Surrogate-model predictions

formula	symmetry	system	functional	remark	position of the +4/+3 level above the VBM [eV]
monoclinic HfO2	P21/c	Cr_i-O_i pair	surrogate HSE06	shallow levels aren't counted	1.13